Neural-network predictions for known or invented materials (not simulated directly)

According to ML-r2SCAN, FeCdBeZr₃B₆ (space group P-6m2) has an unscreened plasma frequency of 2.49 eV.
According to ML-r2SCAN, MgNi2Si (space group P63/mmc) has an unscreened plasma frequency of 6.02 eV.